| Crystal | Space group | Theory | Shear sound velocity [km/s] |
|---|---|---|---|
| BLa₂Pt₄Zn₃ | P4̄m2, No. 115 | ML-DFT (r2SCAN) | 1.5 |
| Ag₈CaCo₅Si₂ | P1̄, No. 2 | ML-DFT (r2SCAN) | 2.0 |
| Al₄Sr₂V₃Zn | P4̄m2, No. 115 | ML-DFT (r2SCAN) | 3.2 |
| Al₈Ga₄InZn₃ | P2₁/c, No. 14 | ML-DFT (r2SCAN) | 2.1 |
| Mg₂O₈Pb₃ | C2/m, No. 12 | ML-DFT (r2SCAN) | 2.3 |
| Zn2PdPt2 | Immm | ML-DFT (r2SCAN) | 2.0 |
| Al₅As₄Se | Immm, No. 71 | ML-DFT (r2SCAN) | 3.4 |
| CaIrMnP₂ | I4̄m2, No. 119 | ML-DFT (r2SCAN) | 3.0 |
| F₅NaORb₂Sn | I4mm, No. 107 | ML-DFT (r2SCAN) | 2.4 |
| Mg2Ga4Si3BN2 | C2/m | ML-DFT (r2SCAN) | 3.7 |
| CNa₂S₃ | C2/c, No. 15 | ML-DFT (r2SCAN) | 2.0 |
| LaMg₂P₇Zn₂ | P2₁, No. 4 | ML-r2SCAN+rVV10 | 3.2 |
| CsGaTe₂ | P2₁/c, No. 14 | ML-r2SCAN+rVV10 | 1.15 |
| NbRuSe₆ | C2/m, No. 12 | ML-DFT (r2SCAN) | 1.8 |
| CaTi4Co5 | P4/mmm | ML-DFT (r2SCAN) | 3.4 |
| Ba3SnN | P63/mmc | ML-r2SCAN+rVV10 | 1.4 |